ML estimates for possibly hypothetical materials

Calculations on Cd in Mo at 550 K with ML-DFT (r2SCAN) yield an intergranular segregation free energy of -1.01 eV.
With ML-r²SCAN+rVV10, we obtain for Rb2PdBr4Cl2 (space group I4/mmm, No. 139) an average electron effective mass of 0.39 m_0.
Calculations on a (0001) slab of LaMg2Co9 (space group R-3m, No. 166) with ML-DFT (r2SCAN) yield an electron work function of 3.16 eV.
With ML-DFT (r2SCAN), we obtain for Ca2PdZn5 (space group Cmcm, No. 63) a formation energy of -0.37 eV per atom.